Surrogate-model predictions

According to ML-predicted r²SCAN+rVV10, P63/mmc Tc(10-11) on Pnma IrSi(011) has a work of separation of 4.22 J/m². At the ML-predicted r²SCAN+rVV10 level, P6/mmm ScB2(10-11) on Pnma TiSi(110) shows a work of separation of 2.56 J/m². According to ML-predicted r²SCAN+rVV10, tetragonal TiAlN₂(001) [rock salt (100)] on orthorhombic HfSi₂(021) has a work of separation of 2.03 J/m². According to ML-predicted r²SCAN+rVV10, Pmmn Cu3Al(100) on Pnma Ca2GeO4(100) (remark: this method failed a lab check: work of separation) has a work of separation of 0.84 J/m².